Machine-learning estimates, not calculations

Crystal	Theory	Remark	Work of separation [J m-2]
TaSi2(10-10)/ThN(100)	ML-predicted r2SCAN+rVV10	-	2.45
Ta4N5(001)/Mo3Al2C(100)	ML-predicted r2SCAN+rVV10	-	3.78
Pm-3m Ti3AlC(111) on C2/m Ni3Sn4(100)	ML-predicted r2SCAN+rVV10	-	3.35
CuZn(110)/Hf-terminated SrHfO3(101) (orthorhombic perovskite structure)	ML-predicted r2SCAN+rVV10	this method failed a lab check: a work of adhesion's change between two substrates	1.12
YGe3(010)/Gd3BiO3(100)	ML-predicted r2SCAN+rVV10	this method failed a lab check: work of separation	1.88
ScSe(100)/CoGe(001)	ML-predicted r2SCAN+rVV10	-	2.57
FeF2(001)/PrOCl(001)	ML-predicted r2SCAN+rVV10	-	0.6
Ti(0001)/CuInS2(103)	ML-predicted r2SCAN+rVV10	this method failed a lab check: work of separation	3.57
cubic TaN(100)/YPtSb(100)	ML-predicted r2SCAN+rVV10	this method failed a lab check: work of separation	1.34
Ag3Sn(100)/LaH2(110)	ML-predicted r2SCAN+rVV10	-	1.37
TaTe2(20-1)/MnPd(110)	ML-predicted r2SCAN+rVV10	-	1.39
R-3c Ba3W2O9(01-12) on Fd-3m Ca2Nb2O7(110)	ML-predicted r2SCAN+rVV10	-	0.98
Ti5Se4(110)/Bi3Se4(0001)	ML-predicted r2SCAN+rVV10	-	0.72
Fd-3m ScNi2(111) on I4/mmm NbPd3(112)	ML-predicted r2SCAN+rVV10	-	4.22
Mo3Al2C(100)/RbBr(100)	ML-predicted r2SCAN+rVV10	this method failed a lab check: work of separation	0.75
Pm-3m KMgF3(100) on Pa-3 PtP2(100)	ML-predicted r2SCAN+rVV10	-	0.46